Machine-learning estimates, not calculations

Sc2O3 [Ia-3], 0 state of Sn in interstitial configuration, bixbyite
functional: surrogate r2SCAN
long-range migration barrier: 1.27 eV

SiGe, Au_i, q = 0, ordered zinc-blende
functional: ML-estimated r2SCAN
activation energy for migration: 0.46 eV

ZrO2, Mo_i^+1, tetragonal
functional: ML-predicted r2SCAN
hopping barrier for long-range diffusion: 1.96 eV

4H-SiC, +2 state of Ni atom at an interstitial site
functional: ML-estimated r2SCAN
energy barrier for diffusion (excluding formation): 2.27 eV

bulk 2H-WSe2, P_int in charge state +1
functional: ML-estimated r2SCAN
migration barrier: 1.09 eV

C [Fd-3m], Si_C–V_C complex [0], diamond-cubic
functional: ML-r2SCAN
diffusion barrier: 7.7 eV

Ge [Fd-3m], Br_Ge with a neighbouring V_Ge in charge state -2, diamond-cubic
functional: estimated HSE06
energy barrier for diffusion (excluding formation): 1.26 eV

fluorite CaF2, interstitial Co atom, q = +3
functional: estimated r2SCAN
hopping barrier for long-range diffusion: 2.48 eV

AlAs [F-43m], interstitial Sb atom, q = -1, zinc-blende
functional: estimated r2SCAN
migration barrier: 1.05 eV

fcc Au, substitutional Sn on the Au sublattice diffusing with a Au vacancy
functional: ML-predicted r2SCAN
migration barrier: 0.78 eV

zinc-blende GaP, La_Ga + V_Ga complex in charge state -3
functional: surrogate r2SCAN
rate-limiting migration barrier: 2.47 eV

ZnO [P63mc], P migration by the interstitial mechanism, wurtzite, charge -1
functional: ML-HSE06
hopping barrier for long-range diffusion: 1.23 eV